non-crystalline Si29Sb11Se60
functional: ML-r2SCAN+D3
remark: a learned potential made the glass
estimated E_gap (excl. tail states): 2.06 eV

non-crystalline Si0.9La0.1O1.254N0.464
functional: ML-HSE06 hybrid DFT
remark: a learned potential made the glass
estimated energy gap including band tails: 4.57 eV

non-crystalline 89.5SiO2-10.5Sc2O3 (mol%)
functional: ML-HSE06 hybrid DFT
remark: a learned potential made the glass
estimated energy gap including band tails: 5.79 eV

non-crystalline Sb63Te34Se3
functional: ML-HSE06 hybrid DFT
remark: a learned potential made the glass
estimated E_gap (excl. tail states): 1.14 eV

non-crystalline Ge15Sb14S45Te26
functional: ML-r2SCAN+D3
remark: a learned potential made the glass
estimated E_gap (excl. tail states): 1.50 eV

non-crystalline Ge24Si20As10Se39Te7
functional: ML-HSE06 hybrid DFT
remark: a learned potential made the glass
estimated E_gap (excl. tail states): 1.90 eV

non-crystalline 78SiO2-22SrO (mol%)
functional: ML-HSE06 hybrid DFT
remark: a learned potential made the glass
estimated energy gap including band tails: 5.42 eV

amorphous Si57Y39Ti4 oxynitride with 25% N
functional: ML-HSE06 hybrid DFT
remark: a learned potential made the glass
estimated energy gap including band tails: 3.90 eV

non-crystalline Mg0.58Si0.42O0.725N0.463
functional: ML-r2SCAN meta-GGA
remark: a learned potential made the glass
estimated energy gap including band tails: 3.00 eV

amorphous S84Ti16 oxide
functional: ML-HSE06 hybrid DFT
remark: a learned potential made the glass
estimated energy gap including band tails: 4.15 eV

non-crystalline As32S5Te63
functional: ML-HSE06 hybrid DFT
remark: a learned potential made the glass
estimated E_gap (excl. tail states): 1.32 eV

amorphous Al59Ga21Y20 oxide
functional: ML-r2SCAN meta-GGA
remark: a learned potential made the glass
estimated energy gap including band tails: 3.94 eV

non-crystalline 88.7Al2O3-11.3SrO (mol%)
functional: ML-HSE06 hybrid DFT
remark: a learned potential made the glass
estimated energy gap including band tails: 5.14 eV

non-crystalline Si0.61La0.28Al0.11O1.29N0.343
functional: ML-HSE06 hybrid DFT
remark: a learned potential made the glass
estimated energy gap including band tails: 4.58 eV

non-crystalline Sb6Ge13Ga2Se79
functional: ML-r2SCAN+D3
remark: a learned potential made the glass
estimated E_gap (excl. tail states): 1.56 eV

non-crystalline 50.4La2O3-37.6SiO2-12TiO2 (mol%)
functional: ML-r2SCAN meta-GGA
remark: a learned potential made the glass
estimated energy gap including band tails: 3.91 eV

non-crystalline Si0.8Sr0.2O0.996N0.536
functional: ML-HSE06 hybrid DFT
remark: a learned potential made the glass
estimated energy gap including band tails: 4.31 eV

non-crystalline Ge20Sb21Se42Te17
functional: ML-HSE06 hybrid DFT
remark: a learned potential made the glass
estimated E_gap (excl. tail states): 1.74 eV

non-crystalline 71Al2O3-16La2O3-13Y2O3 (mol%)
functional: ML-r2SCAN meta-GGA
remark: a learned potential made the glass
estimated energy gap including band tails: 4.17 eV

non-crystalline Ga25Sb26Si12Te26Se11
functional: ML-r2SCAN+D3
remark: a learned potential made the glass
estimated E_gap (excl. tail states): 1.27 eV

non-crystalline 47.2La2O3-37.4SiO2-15.4Y2O3 (mol%)
functional: ML-HSE06 hybrid DFT
remark: a learned potential made the glass
estimated energy gap including band tails: 5.22 eV

non-crystalline Ge22As39Se25Te14
functional: ML-r2SCAN+D3
remark: a learned potential made the glass
estimated E_gap (excl. tail states): 1.27 eV

non-crystalline Sb22Si15Te59S4
functional: ML-r2SCAN+D3
remark: a learned potential made the glass
estimated E_gap (excl. tail states): 1.22 eV

amorphous Si25Sb4Se50S21
functional: ML-HSE06 hybrid DFT
remark: a learned potential made the glass
estimated E_gap (excl. tail states): 2.86 eV

non-crystalline Ga6Si7Se87
functional: ML-r2SCAN+D3
remark: a learned potential made the glass
estimated E_gap (excl. tail states): 1.56 eV

non-crystalline 79.5SiO2-15.7Sc2O3-2.4Y2O3-2.4Al2O3 (mol%)
functional: ML-HSE06 hybrid DFT
remark: a learned potential made the glass
estimated energy gap including band tails: 5.69 eV

amorphous Ga16S65Se19
functional: ML-HSE06 hybrid DFT
remark: a learned potential made the glass
estimated E_gap (excl. tail states): 2.16 eV

amorphous Sb27Si10Se63
functional: ML-r2SCAN+D3
remark: a learned potential made the glass
estimated E_gap (excl. tail states): 1.71 eV

amorphous La73Sc18Ti5As4 oxide
functional: ML-HSE06 hybrid DFT
remark: a learned potential made the glass
estimated energy gap including band tails: 4.73 eV

non-crystalline 48.1Sc2O3-51.9SiO2 (mol%)
functional: ML-r2SCAN meta-GGA
remark: a learned potential made the glass
estimated energy gap including band tails: 4.26 eV

non-crystalline 29.3Ta2O5-57.1SiO2-13.6La2O3 (mol%)
functional: ML-HSE06 hybrid DFT
remark: a learned potential made the glass
estimated energy gap including band tails: 5.15 eV

non-crystalline 53.1MgO-42.7SiO2-4.2Al2O3 (mol%)
functional: ML-HSE06 hybrid DFT
remark: a learned potential made the glass
estimated energy gap including band tails: 5.31 eV